Output of a DFT surrogate for materials that may not exist (not first-principles results).

Compound & Space group & Method & Formation energy [eV per atom] \\
\hline
hexagonal Os7V2C & P-6m2 & ML-r2SCAN meta-GGA & -0.13 \\